{"formula": "TiNbGa", "sg": "P63/mmc", "case": "(11-20) surface", "xc": "an ML model of the study of adsorption in HSE06+D4 (starting from r2SCAN's structures)", "adsorption energy of F by HSE06+D4 [eV]": -2.61}
{"formula": "Al12C5S8", "sg": "I-4", "case": "(100) slab", "xc": "ML-r2SCAN+rVV10", "ionization potential [eV]": 5.24}
{"formula": "Pd3Mn/a-HfSiO4", "xc": "ML-r2SCAN meta-GGA", "remark": "a learned potential made the glass; this method failed a lab check", "effective work function [eV]": 4.90}
{"formula": "amorphous Mo72Y28 oxide", "xc": "ML-r2SCAN meta-GGA", "remark": "a learned potential made the glass", "static dielectric constant": 13.3}
{"formula": "Ta3In4Ga2Rh3", "sg": "Imm2", "xc": "ML-r2SCAN meta-GGA", "formation energy [eV per atom]": -0.32}
{"formula": "ScAl3(111) [Pm-3m]/CdS(11-20) [P6_3mc] contact", "xc": "ML-r2SCAN+rVV10 with HSE06 band edges", "remark": "this method failed a lab check", "electron barrier [eV]": 0.00}
{"formula": "MgS0.1875Se0.8125/InP heterostructure, coherently strained to (110)-oriented InAs", "xc": "ML-HSE06 with spin–orbit coupling", "remark": "this method failed a lab check", "electron barrier from the first layer into the second [eV]": -0.90}
{"formula": "melt-quenched amorphous Si-Hf-Al-O-N (cation ratio Si:Hf:Al = 50:27:23, N/(N+O) = 0.4)", "xc": "ML-r2SCAN+rVV10", "remark": "a learned potential made the glass", "density [g/cm³]": 4.95}
{"formula": "Ag2CuZnF6", "sg": "P2_1/c", "case": "at a temperature of 300 K", "xc": "ML-r2SCAN meta-GGA", "isotopically pure lattice thermal conductivity [W/(m K)]": 1.21}
{"formula": "Sc2Te3(001) [Fddd] on top of Si(111) [Fd-3m]", "xc": "ML-r2SCAN+rVV10 with HSE06 band edges", "valence offset (film less substrate) [eV]": 0.39}
{"formula": "Sm3MnAlS7", "sg": "P6_3", "xc": "ML-r2SCAN and HSE06", "electronic permittivity": 6.26}
{"formula": "MoFe2P12", "sg": "Pbcn", "case": "H interstitial (H(i))", "xc": "ML-HSE06 hybrid DFT", "remark": "further charges may be stable", "transition level above valence band (+1/0) [eV]": 0.54}
{"formula": "Ti2AlC(0001) [P6_3/mmc]/Cu3Ge(001) [Pmmn]", "xc": "ML-r2SCAN+rVV10", "remark": "this method failed a lab check", "work of separation [J/m²]": 3.97}
{"formula": "NaAlSe2", "sg": "C2/c", "case": "Se on Na's site", "xc": "ML-r2SCAN with HSE06 band edges", "remark": "further charges may be stable", "transition level above valence band (0/-1) [eV]": 1.45}
{"formula": "Mn3V2O8", "sg": "I2_12_12_1", "case": "(012) slab", "xc": "ML-r2SCAN meta-GGA", "surface energy [J/m²]": 0.81}
{"formula": "Cr3B7O13Br", "sg": "F-43c", "xc": "ML-r2SCAN+U", "mean electron effective mass [electron masses]": 30}